Machine-learning estimates, not calculations

crystal  theory  remark  ideal work of separation [J/m²]
rhombohedral SrNiF6 (11-20) with a cubic Ge (100) overlayer  ML-predicted r2SCAN+rVV10  -  2.28
cubic SnTe (100) with a rhombohedral RbLaO2 (0001) overlayer  ML-predicted r2SCAN+rVV10  -  0.24
cubic Ca3SnO (100) with a rhombohedral B (11-20) overlayer  ML-predicted r2SCAN+rVV10  -  1.25
cubic Li2S (110) with a hexagonal Hf5Al3N (10-10) overlayer  ML-predicted r2SCAN+rVV10  this method failed a lab check: work of separation  1.02